Estimates, from a fitted model

# ML-estimated coefficient of thermal conductivity [W m⁻¹ K⁻¹]
Au2Si: 26.5
TmSbPt: 3.01
PdSbTb: 2.16
YbP3Pt5: 8.6
kesterite Ag2ZnSiSe4: 0.470
BaK2TiO4: 1.51
La2Rh17: 29.0
Mg2In: 59
CrBr2F16: 1.00
NaCu2IO2: 1.99
LiBiO: 17.4
LiY0.92Lu0.08F4: 5.0
Zr0.8Ti0.2CoSb: 11.6
AgC2: 8.3
MnAsSe3: 3.41
KGd(TeO4)2: 2.78
Ca3GaSb3: 1.48
TeI6 (R-3): 0.50
TbGaO3: 5.7
TiSi5: 33.4
La3Ta2Ag3Se3O8: 1.39
MnNiSn (F-43m): 27.0
Cs8F16MnPb2: 0.56
Sr3Nd3Ga4FeS15: 0.95